Output of a DFT surrogate for known or invented materials.

Calculations on Sr0.5Ca0.5SnO3/Ba0.5Pb0.5Hf0.75Ti0.25O3 on KNbO3(001) with an ML model of a dielectric-dependent hybrid + SOC (remark: this method failed a lab check) yield a valence-band edge of Sr₀.₅Ca₀.₅SnO₃ above that of Ba₀.₅Pb₀.₅Hf₀.₇₅Ti₀.₂₅O₃ of -1.42 eV.
Calculations on the LaGaO₃–LaAlO₃ heterointerface grown on AgTa₀.₂₅Sb₀.₇₅O₃(001) with an ML model of a dielectric-dependent hybrid + SOC (remark: this method failed a lab check) yield a valence-band edge of LaGaO₃ above that of LaAlO₃ of -0.11 eV.